Machine-learning estimates, not calculations

Q: What does ML-r2SCAN+rVV10 give for Pnma SrSnO3(010) on Cmcm AgCuS(010)?
A: The ideal work of separation (W_sep) is 0.95 J/m2.

Q: What does ML-r2SCAN+rVV10 give for BaAg2(011) (Imma) grown on TlAgTe(101) (Pnma) (remark: this method failed a lab check: work of separation)?
A: The ideal work of separation (W_sep) is 1.11 J/m2.

Q: What does ML-r2SCAN+rVV10 give for SrF2(111) covered by Mg(0001) (remark: this method failed a lab check: a work of adhesion's change between two substrates)?
A: The separation work is 0.31 J/m2.

Task: estimate the ML-r2SCAN+rVV10 result for MgGeN2(010) (Pna21) grown on NdNbO4(010) (C2/c).
Answer: ideal work of separation (W_sep) 1.98 J/m2